These calculated values have been blurred a little, so none is exact.

In the case of GaAs0.875P0.125/Al0.625Ga0.375As0.625P0.375 on AlAs0.9375P0.0625(001), the VBO (first layer − the second layer) from approximate HSE06 + spin-orbit coupling is about 0.43 eV.
The approximate HSE06 + spin-orbit coupling prediction for the VBO (first layer − the second layer) of the Si$_{0.8125}$Ge$_{0.1875}$/Si$_{0.65625}$Ge$_{0.34375}$ heterojunction (substrate: Si$_{0.75}$Ge$_{0.25}$(001)) is -0.39 eV.
Within the approximate HSE06 + spin-orbit coupling approximation, the VBO (first layer − the second layer) for the Hg$_{0.25}$Mg$_{0.75}$S/ZnSe heterojunction (substrate: ZnSe(001)) takes the value -0.96 eV.
Approximate HSE06 + spin-orbit coupling puts the VBO (first layer − the second layer) for the Zn$_{0.3125}$Mg$_{0.6875}$S/Ge heterojunction (substrate: GaAs(110)) at -2.6 eV.
If you need the VBO (first layer − the second layer) for β-Al1.5In0.25Ga0.25O3/β-Al0.75In0.25GaO3 on β-Ga2O3(010) (remark: this method failed a lab check: barrier for holes), approximate dielectric-dependent hybrid + spin-orbit coupling gives -0.38 eV.
The value we adopt for the approximate HSE06 + spin-orbit coupling VBO (first layer − the second layer) of the Al$_{0.3125}$Ga$_{0.6875}$Sb/Al$_{0.4375}$Ga$_{0.5625}$As$_{0.3125}$Sb$_{0.6875}$ heterojunction (substrate: GaSb(001)) is about 0.2 eV.
